Learned estimates of DFT results for known or invented materials.

interface between Pb(111) and Ti-terminated Ti₂SC(0001) by ML-r2SCAN+rVV10 (remark: this method failed a lab check) → work of separation 2.77 J m-2
Os(0001) on Ta-ended TaN(0001) (ε-TaN structure) by ML-r2SCAN+rVV10 (remark: this method failed a lab check) → work of separation 6.59 J m-2
interface between Rh(111) and B-terminated HfB₂(0001) by ML-r2SCAN+rVV10 (remark: this method failed a lab check) → work of separation 5.24 J m-2
interface between Au(111) and KCl(001) by ML-r2SCAN+rVV10 (remark: this method failed a lab check) → work of separation 0.39 J m-2
interface between Mg(0001) and LaInO₃(010) by ML-r2SCAN+rVV10 (remark: this method failed a lab check) → work of separation 2.71 J m-2
Au(111) on Zr-ended Zr2SnC(0001) (211 MAX structure) by ML-r2SCAN+rVV10 (remark: this method failed a lab check) → work of separation 4.19 J m-2
Ca(111) on RuO2(110) (rutile structure) by ML-r2SCAN+rVV10 (remark: this method failed a lab check) → work of separation 3.95 J m-2
Zn(0001) on Al-ended Nb2AlC(0001) (211 MAX structure) by ML-r2SCAN+rVV10 (remark: this method failed a lab check) → work of separation 2.03 J m-2
Cu(111) on LaScO3(001) (orthorhombic perovskite structure) by ML-r2SCAN+rVV10 (remark: this method failed a lab check) → work of separation 1.18 J m-2
CuAu(101) on Y2Si2O7(111) (thortveitite structure) by ML-r2SCAN+rVV10 (remark: this method failed a lab check) → work of separation 0.77 J m-2
interface between Pd(001) and NiGe(011) by ML-r2SCAN+rVV10 (remark: this method failed a lab check) → work of separation 3.39 J m-2
interface between TiAl(101) and B₂O₃(011̄1) by ML-r2SCAN+rVV10 (remark: this method failed a lab check) → work of separation 0.57 J m-2
interface between Pd(001) and Li₃PO₄(110) by ML-r2SCAN+rVV10 (remark: this method failed a lab check) → work of separation 0.67 J m-2
Ir(001) on NiSi2(110) (fluorite structure) by ML-r2SCAN+rVV10 (remark: this method failed a lab check) → work of separation 5.04 J m-2
interface between W(110) and LaB₆(111) by ML-r2SCAN+rVV10 (remark: this method failed a lab check) → work of separation 3.27 J m-2
interface between Na(110) and BaWO₄(001) by ML-r2SCAN+rVV10 (remark: this method failed a lab check) → work of separation 0.39 J m-2
interface between Fe(110) and C54-structured TiSi₂(001) by ML-r2SCAN+rVV10 (remark: this method failed a lab check) → work of separation 4.17 J m-2
interface between Rh(111) and VB(101) by ML-r2SCAN+rVV10 (remark: this method failed a lab check) → work of separation 4.97 J m-2
interface between Al(111) and AlF₃(112̄0) by ML-r2SCAN+rVV10 (remark: this method failed a lab check) → work of separation 0.23 J m-2
interface between Tl(0001) and TiC(001) by ML-r2SCAN+rVV10 (remark: this method failed a lab check) → work of separation 1.09 J m-2
interface between Ca(111) and ZnWO₄(010) by ML-r2SCAN+rVV10 (remark: this method failed a lab check) → work of separation 1.98 J m-2
Pt(111) on Sc-ended ScB2(0001) (aluminium diboride structure) by ML-r2SCAN+rVV10 (remark: this method failed a lab check) → work of separation 5.53 J m-2
CuAu(101) on ZnAl2O4(001) (spinel structure) by ML-r2SCAN+rVV10 (remark: this method failed a lab check) → work of separation 0.84 J m-2
Pd(111) on B-ended TaB2(0001) (aluminium diboride structure) by ML-r2SCAN+rVV10 (remark: this method failed a lab check) → work of separation 3.89 J m-2
interface between Bi(0001) and TaN-terminated Ta₂N(1̄21̄1) by ML-r2SCAN+rVV10 (remark: this method failed a lab check) → work of separation 1.52 J m-2
interface between CuZn(110) and KCl(001) by ML-r2SCAN+rVV10 (remark: this method failed a lab check) → work of separation 0.29 J m-2
interface between Bi(0001) and YAlO₃(100) by ML-r2SCAN+rVV10 (remark: this method failed a lab check) → work of separation 0.42 J m-2
Ag(111) on PtSi(111) (MnP structure) by ML-r2SCAN+rVV10 (remark: this method failed a lab check) → work of separation 2.16 J m-2
interface between Al₃Sc(111) and B-terminated ZrB₂(0001) by ML-r2SCAN+rVV10 (remark: this method failed a lab check) → work of separation 4.02 J m-2
interface between Rh(001) and Al₂SiO₅(101) by ML-r2SCAN+rVV10 (remark: this method failed a lab check) → work of separation 1.11 J m-2
interface between Na(110) and V-terminated SrVO₃(001) by ML-r2SCAN+rVV10 (remark: this method failed a lab check) → work of separation 1.50 J m-2
interface between AgMg(110) and Pt-terminated PtCoO₂(0001) by ML-r2SCAN+rVV10 (remark: this method failed a lab check) → work of separation 4.50 J m-2